Surrogate-model predictions

We ran estimated HSE06 on the C_O-Cd_Zr pair in Hf0.5Zr0.5O2 in hafnia's polar orthorhombic form, with Hf and Zr in alternate (001) planes (remark: shallow levels aren't counted) and found that its energy of the -2/-4 transition above the valence band top is 3.64 eV.

We ran ML-HSE06 on Si at a site normally held by Hf paired with an extra Cr atom between lattice sites at nearest-neighbour distance in monoclinic HfO2 (P21/c) (remark: shallow levels aren't counted) and found that its (+1/0) level measured from the valence band maximum is 3.7 eV.